These calculated values have been blurred a little, so none is exact

We ran approximate HSE06 on the Ge-vacancy pair (GeSi–VO) in alpha-quartz SiO₂ (remark: the host may rearrange around Ge_Si–v_O(-2)) and found that its binding energy Eb (Ge_Si′ + v_O′ -> (Ge_Si-v_O)′′, isolated defects minus complex) is 2.51 eV.
When the Sn-H pair (Sn_Ga–Hᵢ) in β-Ga₂O₃ (C2/m, No. 12) is calculated with approximate HSE06, the transition level (2+/0) above Ev is 4.42 eV.
When the Sc-W pair (ScHf–WHf) in ZrHfO₄ (Pc, No. 7) (modeled as an ordered alloy) is calculated with approximate HSE06 (remark: some electrons of Sc_Hf–W_Hf(-5) may be the host's own; some electrons of W_Hf(-4) may be the host's own), the binding energy Eb (Sc_Hf′ + W_Hf′′′′ -> (Sc_Hf-W_Hf)′′′′′, isolated defects minus complex) is -0.4 eV.
We ran approximate HSE06 on Be on Ga's site next to a vacancy of N in wurtzite GaN (P63mc) and found that its binding energy Eb (Fermi level in the middle of the gap, isolated defects minus complex) is 1.42 eV.
When the Ti-H pair (Ti_Hf–Hᵢ) in ferroelectric orthorhombic HfO₂ is calculated with approximate HSE06, the triple acceptor level (2−/3−) below Ec is 1.22 eV.
We ran approximate HSE06 on Ga on Zr's site next to Ti on Zr's site in monoclinic ZrO2 (P21/c) and found that its binding energy Eb (Ga_Zr× + Ti_Zr× -> (Ga_Zr-Ti_Zr)×, isolated defects minus complex) is 0.16 eV.
We ran approximate HSE06 on the C-vacancy pair (CN–VB) in h-BN (P6₃/mmc, No. 194) (remark: C_N–v_B(+1) can rearrange into a lower defect; C_N–v_B can rearrange into a lower defect; v_B can rearrange into a lower defect) and found that its binding energy Eb (C_N• + v_B× -> (C_N-v_B)•, isolated defects minus complex) is 5.66 eV.
When the Se-Zn pair (SeSi–ZnSi) in diamond cubic Si is calculated with approximate HSE06, the binding energy Eb (Se_Si• + Zn_Si′ -> (Se_Si-Zn_Si)×, isolated defects minus complex) is 2.26 eV.
When the C-Ca pair (CAl–CaAl) in α-Al₂O₃ is calculated with approximate HSE06 (remark: the host may rearrange around C_Al(-2)), the binding energy Eb (C_Al′′ + Ca_Al′ -> (C_Al-Ca_Al)′′′, isolated defects minus complex) is 0.15 eV.
We ran approximate HSE06 on the Be-O pair (BeSi–OC) in 4H-SiC and found that its binding energy Eb (Fermi level in the middle of the gap, isolated defects minus complex) is 3.17 eV.
When N on As's site next to Si on Ga's site in zinc-blende GaAs (F-43m) is calculated with approximate HSE06, the binding energy Eb (Fermi level in the middle of the gap, isolated defects minus complex) is -0.27 eV.